1. Na2Sc2NpS6 (sodium scandium neptunium sulfide) (C2/m, no. 12): ML-HSE06 predicted band gap 2.7 eV
2. V5Ge (vanadium germanide) (Pbcm, no. 57): ML-HSE06 predicted band gap 0.0 eV
3. BeLi14As2CN10 (P-1, no. 2): an ML model of an optimally tuned hybrid predicted band gap 3.9 eV
4. TaRb2OCl5 (I4mm, no. 107): ML-HSE06 predicted band gap 4.0 eV
5. ScMoN2 (Pmmn): ML-HSE06 predicted band gap 0.0 eV
6. IrPd2 intermetallic (C2/m, no. 12): ML-HSE06 predicted band gap 0.0 eV
7. Fe10Mg5Sr12Ra8S10O30 (P-1, no. 2): ML-HSE06 predicted band gap 2.8 eV
8. VK2Cs4SbS8 (P-1, no. 2): ML-HSE06 predicted band gap 2.5 eV
9. Zn2Ti3Mg2Li6Br14F12 (P4_2/mnm, no. 136): ML-HSE06 predicted band gap 2.7 eV
10. Ca5MgZrO8 (calcium magnesium zirconium oxide) (Immm, no. 71): ML-HSE06 predicted band gap 5.4 eV
11. Sr3MgNb2O9 (strontium magnesium niobium oxide) (P6_3/mmc, no. 194): ML-HSE06 predicted band gap 4.5 eV
12. CrAs2 (chromium arsenide) (C2/m, no. 12): ML-HSE06 predicted band gap 0.0 eV